Estimates for ideal, clean interfaces

## Au(111) on N-ended MoN(11−20) (δ-MoN structure)
estimated r2SCAN+rVV10 results
remark: this method has passed no lab check, and failed one on pairs that react
ideal work of separation (W_sep): 0.79 J m⁻²

## Ti₂AlN(0001) (P6₃/mmc)/LaBi(100) (Fm-3m) stack
estimated r2SCAN+rVV10 results
separation work: 2.29 J m⁻²

## Im-3m Fe(110) on R3c LiNbO3(11-20)
estimated r2SCAN+rVV10 results
remark: this method failed a lab check: work of separation
separation work: 2.1 J m⁻²

## Y₂BiO₂(101) (I4/mmm)/Co₂AlSi₂(0001) (P-3m1) stack
estimated r2SCAN+rVV10 results
separation work: 1.61 J m⁻²

## V₃B₄(001) (Immm)/LaTe(100) (Fm-3m) stack
estimated r2SCAN+rVV10 results
separation work: 2.22 J m⁻²

## Pnma Pt2Ge3(100) on R-3m LiPb(11-20)
estimated r2SCAN+rVV10 results
separation work: 1.74 J m⁻²

## CaIn₂P₂(10-10) (P6₃/mmc)/WS₂(0001) (P6₃/mmc) stack
estimated r2SCAN+rVV10 results
separation work: 0.32 J m⁻²

## LiOH(001) (P4/nmm)/AlF₃(01-12) (R-3c) stack
estimated r2SCAN+rVV10 results
separation work: 0.19 J m⁻²

## CoPt(001) (P4/mmm)/PdGe(011) (Pnma) stack
estimated r2SCAN+rVV10 results
separation work: 2.97 J m⁻²

## AlP(110) (F-43m)/MgPdF₆(01-12) (R-3) stack
estimated r2SCAN+rVV10 results
separation work: 3.23 J m⁻²

## Pd₇Se₄(010) (P2₁2₁2)/RhF₃(01-12) (R-3c) stack
estimated r2SCAN+rVV10 results
remark: this method failed a lab check: work of separation
separation work: 1.4 J m⁻²

## ZnS(110) (F-43m)/ZnGeN₂(010) (Pna2₁) stack
estimated r2SCAN+rVV10 results
separation work: 0.83 J m⁻²